Predictions of a model fitted to DFT (not simulated directly).

At the ML-DFT-r2SCAN level, Hg3Cd3In (space group Cmcm) shows a shear modulus of 8.1 GPa.
According to ML-HSE06 + spin-orbit coupling, the Si0.1875Ge0.8125–Si0.59375Ge0.40625 heterointerface, pseudomorphic on Ge(001) (remark: this method failed a lab check) has a conduction band lineup (Si0.59375Ge0.40625 measured from Si0.1875Ge0.8125) of -0.43 eV.
According to ML-DFT-r2SCAN, Mo2Mn2ZnCu2Si2 (space group Cmmm) has a K_0 of 166 GPa.
At the ML-r2SCAN+U level, nickel niobate (space group P21/c) (remark: without LO-TO splitting) shows a highest-frequency Γ mode without LO–TO splitting of 868 cm-1.
At the ML-DFT-HSE06 level, La2B4O9 (space group P-1) (remark: without LO-TO splitting) shows a highest-frequency Γ mode without LO–TO splitting of 1361 cm-1.
At the ML-DFT-r2SCAN level, Na4Ca(TiN2)3 (space group Im-3m) shows a total (electronic + ionic) dielectric constant of 17.2.
At the ML-r2SCAN+rVV10 level, amorphous H21P37N26Si16 at 2.080 g/cm³ (remark: a learned potential made the glass) shows a formation energy relative to the pure elements of -0.37 eV per atom.
At the ML-r2SCAN and r2SCAN+rVV10 level, CaSc2Te2Se2 (space group P2/m) shows a total (electronic + ionic) dielectric constant of 17.8.
At the ML-HSEsol level, Sr6Zn7AlTe7Se7 (space group R3) shows a formation enthalpy of -1.26 eV per atom.
At the ML-r2SCAN+rVV10 level, C10H12FeNd6O2PdS4 (space group P-1) (remark: without LO-TO splitting) shows a highest-frequency Γ mode without LO–TO splitting of 3019 cm-1.
At the ML-r2SCAN+rVV10 level, amorphous Sb23Se56Ag21 (remark: a learned potential made the glass) shows a formation energy relative to the pure elements of -0.09 eV per atom.
According to ML-G0W0 with spin-orbit coupling, La6Sc3AlO15 (space group Ia-3) has a predicted E_g of 4.99 eV.